Estimated by a model fitted to DFT

Within ML-predicted r²SCAN+rVV10, WSi2 (101) [I4/mmm]/Na (100) [Im-3m] is found to have a work of separation of 1.53 J m-2.
Within ML-predicted r²SCAN+rVV10, Nb3Au (100) [Pm-3n]/HfO2 (110) [Fm-3m] (remark: this method failed a lab check: work of separation) is found to have a work of separation of 2.84 J m-2.
Ag (111) [Fm-3m]/LiRhO2 (10-14) [R-3m] was studied in ML-predicted r²SCAN+rVV10 (remark: this method failed a lab check: work of separation), where its work of separation equals 1.42 J m-2.
Within ML-predicted r²SCAN+rVV10, Co (0001) on RuO2 (100) (rutile structure) (remark: this method has passed no lab check, and failed one on pairs that react) is found to have a work of separation of 3.08 J m-2.
Co2MnAl (111) [Fm-3m]/BaMg2Sb2 (0001) [P-3m1] was studied in ML-predicted r²SCAN+rVV10 (remark: this method failed a lab check: work of separation), where its work of separation equals 2.14 J m-2.
Within ML-predicted r²SCAN+rVV10, TaSi2 (10-10) [P6422]/Be (10-10) [P63/mmc] is found to have a work of separation of 2.95 J m-2.
Fm-3m Co2MnSi(111) on P63/m Nb3Se4(11-20) was studied in ML-predicted r²SCAN+rVV10, where its work of separation equals 2.01 J m-2.
ZrSe3 (001) [P21/m]/SrZnF4 (001) [I41/a] was studied in ML-predicted r²SCAN+rVV10, where its work of separation equals 0.26 J m-2.
LuMg (111) [Pm-3m]/Ga2O3 (10-11) [R-3c] was studied in ML-predicted r²SCAN+rVV10 (remark: this method failed a lab check: work of separation), where its work of separation equals 3.95 J m-2.
Tl (0001) on W-terminated WC (0001) (tungsten carbide structure) was studied in ML-predicted r²SCAN+rVV10 (remark: this method has passed no lab check, and failed one on pairs that react), where its work of separation equals 2.17 J m-2.
Within ML-predicted r²SCAN+rVV10, P6/mmm AlB2(0001) on I4/mmm Tb2O2Te(103) (remark: this method failed a lab check: work of separation) is found to have a work of separation of 1.2 J m-2.
Within ML-predicted r²SCAN+rVV10, CoSn (10-10) [P6/mmm]/Na (111) [Im-3m] is found to have a work of separation of 1.26 J m-2.
TiGa3 (001) [I4/mmm]/K2O (110) [Fm-3m] was studied in ML-predicted r²SCAN+rVV10 (remark: this method failed a lab check: work of separation), where its work of separation equals 1.35 J m-2.
Within ML-predicted r²SCAN+rVV10, P42/mnm TaO2(100) on R-3c Al6Ge5(10-11) (remark: this method failed a lab check: work of separation) is found to have a work of separation of 1.34 J m-2.
Within ML-predicted r²SCAN+rVV10, ZnSb2O6 (100) [P42/mnm]/TeO3 (10-11) [R-3c] is found to have a work of separation of 1.55 J m-2.
Within ML-predicted r²SCAN+rVV10, Nb2GaC (0001) [P63/mmc]/Sm2O2S (0001) [P-3m1] (remark: this method failed a lab check: work of separation) is found to have a work of separation of 2.56 J m-2.
Nb2C (011) [Pnma]/Tl (0001) [P63/mmc] was studied in ML-predicted r²SCAN+rVV10, where its work of separation equals 1.69 J m-2.
Pm-3m LaB6(111) on Fm-3m Ag(111) was studied in ML-predicted r²SCAN+rVV10, where its work of separation equals 1.62 J m-2.
Within ML-predicted r²SCAN+rVV10, ScNi2 (111) [Fd-3m]/NdSe (100) [Fm-3m] is found to have a work of separation of 2.24 J m-2.
Co2AlSi2 (01-11) [P-3m1]/KNbO3 (100) [Amm2] was studied in ML-predicted r²SCAN+rVV10 (remark: this method failed a lab check: work of separation), where its work of separation equals 0.55 J m-2.
Within ML-predicted r²SCAN+rVV10, KErS2 (0001) [R-3m]/ZnS (0001)A [P63mc] is found to have a work of separation of 0.38 J m-2.
Within ML-predicted r²SCAN+rVV10, Pm-3m AuZn(110) on R-3m RbTbS2(10-14) (remark: this method failed a lab check: work of separation) is found to have a work of separation of 0.81 J m-2.
Pt3Si (110) [C2/m]/RbHoSe2 (10-14) [R-3m] was studied in ML-predicted r²SCAN+rVV10 (remark: this method failed a lab check: work of separation), where its work of separation equals 1.16 J m-2.
Within ML-predicted r²SCAN+rVV10, PbTi3O7 (100) [P21/m]/GeSe (001) [Pnma] is found to have a work of separation of 0.62 J m-2.
Within ML-predicted r²SCAN+rVV10, GaF3 (01-12) [R-3c]/KI (100) [Fm-3m] is found to have a work of separation of 0.42 J m-2.
Within ML-predicted r²SCAN+rVV10, Au(111) on HfGeO4(112) (scheelite structure) (remark: this method failed a lab check: a work of adhesion's change between two substrates) is found to have a work of separation of 0.88 J m-2.
Rh (111) [Fm-3m]/HoHg (111) [Pm-3m] was studied in ML-predicted r²SCAN+rVV10, where its work of separation equals 3.84 J m-2.
Ca (001) on TaN (001) (rock salt structure) was studied in ML-predicted r²SCAN+rVV10 (remark: this method has passed no lab check, and failed one on pairs that react), where its work of separation equals 1.46 J m-2.
Pm-3m ZrRu(110) on Pmn21 WTe2(001) was studied in ML-predicted r²SCAN+rVV10, where its work of separation equals 1.71 J m-2.
Hf3Al3C5 (0001) [P63/mmc]/FeNi3 (111) [Pm-3m] was studied in ML-predicted r²SCAN+rVV10, where its work of separation equals 3.73 J m-2.
Within ML-predicted r²SCAN+rVV10, Pnma Ni2Si(100) on Fm-3m YH2(111) is found to have a work of separation of 2.54 J m-2.
I-42d CuPN2(100) on P-3m1 CaCd2P2(0001) was studied in ML-predicted r²SCAN+rVV10, where its work of separation equals 1.51 J m-2.